# Predictions of a model fitted to DFT for materials that may not exist

compound, functional, remark, separation work [J m⁻²]
Pd(111) on Sn-ended Zr2SnC(0001) (211 MAX structure), ML-r2SCAN+rVV10, this method failed a lab check, 3.68